formula, space group, method, heat of formation [eV/atom]
tetragonal BaMg2In3, "I4/mmm, No. 139", ML-r2SCAN+rVV10, -0.38
CdZnSb2, P21/c, ML-optB86b-vdW, -0.01
orthorhombic Sr2Pd2Ge, "Fdd2, No. 43", ML-r2SCAN, -0.74
Zn2CdAuSI13, R3m, ML-r2SCAN+rVV10, -0.29
HgSb2Te, R3m, ML-r2SCAN+rVV10, 0.01
ZnNi2TeO6, Pnnm, ML-HSE06, -1.25
trigonal NaCaCrCl6, "P-31c, No. 163", ML-r2SCAN+U+rVV10, -1.99
MnCu8Al27As18Te18, P-4m2, ML-r2SCANh, -0.55